ML estimates for real and hypothetical materials (not first-principles results)

## MnRhPt6 [Fm-3m, No. 225]
ML-r2SCAN results
estimated E_gap: 0.00 eV

## ZnGaAlS4 [I-4, No. 82]
ML-r2SCAN results
hole effective mass: 1.35 m₀

## junction between LaxBi1−xAlO3 (x = 0.5) and SrZrxTi1−xO3 (x = 0.25), strained to NdGaO3 (001)
an ML model of a dielectric-dependent hybrid with spin–orbit coupling results
remark: this method failed a lab check
conduction band offset E_c(SrZr0.25Ti0.75O3) − E_c(La0.5Bi0.5AlO3): -0.77 eV

## CaIn2Te2S2 [Cccm, No. 66], (011) surface plane
ML-r2SCAN+rVV10 results
ionization potential: 6.12 eV